Surrogate-model predictions

compound & theory & remark & result \\
\hline
R-3c InF3(10-14) on I-43d Sc4C3(100) & ML-estimated r²SCAN+rVV10 & - & work of interfacial separation 3.28 J m⁻² \\
Fm-3m Xe(111) on F-43m CuI(110) & ML-estimated r²SCAN+rVV10 & - & work of interfacial separation 0.14 J m⁻² \\
Fm-3m YN(100) on Pnnm OsP2(010) & ML-estimated r²SCAN+rVV10 & - & work of interfacial separation 1.05 J m⁻² \\
hexagonal Sc$_5$Ge$_3$ (10-11) deposited on cubic NiMnSb (110) & ML-estimated r²SCAN+rVV10 & - & work of interfacial separation 2.21 J m⁻² \\
interface between palladium (001) and N-terminated ditantalum nitride (0001) & ML-estimated r²SCAN+rVV10 & this method has passed no lab check, and failed one on pairs that react & work of separation (WoS) 2.66 J m⁻² \\
hexagonal molybdenum ditelluride (0001) deposited on titanium dioxide (110) (P4$_2$/mnm) & ML-estimated r²SCAN+rVV10 & - & work of interfacial separation 0.29 J m⁻² \\
tetragonal AlGaAs$_2$ (100) [zincblende (110)] deposited on cubic magnesium selenide (100) & ML-estimated r²SCAN+rVV10 & - & work of interfacial separation 0.71 J m⁻² \\
rhombohedral RbErO$_2$ (10-14) deposited on tetragonal copper gallium diselenide (101) & ML-estimated r²SCAN+rVV10 & - & work of interfacial separation 0.65 J m⁻² \\
tetragonal copper gallium telluride (110) deposited on monoclinic titanium trisulfide (001) & ML-estimated r²SCAN+rVV10 & - & work of interfacial separation 0.22 J m⁻² \\
cubic terbium monotelluride (100) deposited on cubic cadmium selenide (100) & ML-estimated r²SCAN+rVV10 & this method failed a lab check: work of separation & work of interfacial separation 0.94 J m⁻² \\
tetragonal chromium dioxide (100) deposited on cubic TmTl (110) & ML-estimated r²SCAN+rVV10 & - & work of interfacial separation 3.59 J m⁻² \\
tetragonal ditungsten boride (001) deposited on tetragonal AlInP$_2$ (112) [zincblende (110)] & ML-estimated r²SCAN+rVV10 & this method failed a lab check: work of separation & work of interfacial separation 3.42 J m⁻² \\
Pnma PdGe(111) on P63/mmc Ta4AlC3(0001) & ML-estimated r²SCAN+rVV10 & - & work of interfacial separation 3.86 J m⁻² \\
cubic LuPd (100) deposited on cubic lithium chloride (100) & ML-estimated r²SCAN+rVV10 & this method failed a lab check: work of separation & work of interfacial separation 0.45 J m⁻² \\
Sr(111) on TiSi2(001) (C54 structure) & ML-estimated r²SCAN+rVV10 & this method has passed no lab check, and failed one on pairs that react & work of separation (WoS) 1.55 J m⁻² \\
Pm-3m ThRh3(110) on F-43m BP(110) & ML-estimated r²SCAN+rVV10 & this method failed a lab check: work of separation & work of interfacial separation 3.69 J m⁻² \\
Fm-3m ZrC(100) on Pm-3m CsAu(110) & ML-estimated r²SCAN+rVV10 & this method failed a lab check: work of separation & work of interfacial separation 0.66 J m⁻² \\
Al(111) on ZrSiO4(100) (zircon structure) & ML-estimated r²SCAN+rVV10 & this method failed a lab check: a work of adhesion's change between two substrates & work of separation (WoS) 0.88 J m⁻² \\
hexagonal strontium (0001) deposited on cubic potassium (100) & ML-estimated r²SCAN+rVV10 & - & work of interfacial separation 0.36 J m⁻² \\
monoclinic Nb$_2$Se$_3$ (10-1) deposited on rhombohedral PtCoO$_2$ (0001) & ML-estimated r²SCAN+rVV10 & - & work of interfacial separation 2.88 J m⁻² \\
tetragonal CuMnAs (001) deposited on cubic silicon (110) & ML-estimated r²SCAN+rVV10 & this method failed a lab check: work of separation & work of interfacial separation 2.88 J m⁻² \\
P-3m1 Ti2O(0001) on Pnma CaSnO3(001) & ML-estimated r²SCAN+rVV10 & this method failed a lab check: work of separation & work of interfacial separation 5.53 J m⁻² \\
hexagonal molybdenum phosphide (10-11) deposited on tetragonal iridium oxide (100) & ML-estimated r²SCAN+rVV10 & - & work of interfacial separation 3.58 J m⁻² \\
cubic molybdenum (110) deposited on orthorhombic ruthenium diantimonide (010) & ML-estimated r²SCAN+rVV10 & this method failed a lab check: work of separation & work of interfacial separation 2.96 J m⁻² \\